Surrogate-model predictions

bixbyite In2O3, indium-vacancy-assisted migration of indium-site nickel, 3- charge state by ML-predicted r²SCAN -> migration barrier 1.84 eV
diamond cubic Si [Fd-3m], Bi on Si's site next to interstitial Mn by ML-predicted HSE06 (remark: shallow levels aren't counted) -> donor level (1+/0) above E_v 0.83 eV
wurtzite BeO [P63mc, #186], beryllium vacancy adjacent to chlorine on the oxygen site (V_Be–Cl_O) by ML-estimated HSE06 -> pair binding energy (> 0 is attractive) for E_F at midgap 3.25 eV
bixbyite Sc2O3, B_i migration, 1+ charge state by ML-estimated r²SCAN -> migration barrier 1.48 eV